Estimates, from a fitted model

Each compound, then its ML-estimated band gap E_g [electron volts]
K$_3$ErI$_3$Br$_9$ is 2.16
Rb3Er2I9 is 3.55
LiCd$_{0.99}$Mg$_{0.01}$P is 1.32
GeMgSe$_3$ is 2.08
AgB3As2Se10 is 1.69
CuCo(CN)4 is 3.08
Na$_2$Mo$_3$SO$_{13}$ is 3.23
In$_{0.94}$Ga$_{0.06}$P is 1.44
NaY$_2$SbO$_6$ is 4.40
Ca$_{0.89}$Ba$_{0.11}$TiO$_3$ is 3.33
ordered Tl$_2$Ag$_6$Te$_{2.5}$S$_{10.5}$ is 1.45
InGaNi2O5 (P63/mmc) is 2.74
AgGa0.91In0.09Se2 is 1.72
SrMn$_{1.88}$Cd$_{0.12}$P$_2$ is 0.78
Pb$_{0.75}$Ag$_{0.25}$Se is 0.29
GaTe$_7$Bi$_4$ is 0.24